Calculated results with some random noise added

formula & system & functional & pairing energy for Cd_{Ga}^{+1} + Fe_{Ga}^{0} -> (Cd_{Ga}-Fe_{Ga})^{+1} (energy released on pairing) [eV] \\
\hline
wurtzite gallium mononitride & iron–cadmium defect pair (Fe_{Ga}–Cd_{Ga}) & approximate HSE06 hybrid DFT & 0.31 \\